Crystal & Functional & Remark & Work of separation W$_{sep}$ [J/m²] \\
\hline
TaNi$_2$(001) on top of AgCl(100) & ML-r2SCAN+rVV10 & this method failed a lab check & 1.8 \\
NaMgF$_3$(010) on top of Ag$_3$PO$_4$(100), lattice match 4 & ML-r2SCAN+rVV10 & this method failed a lab check & 0.9 \\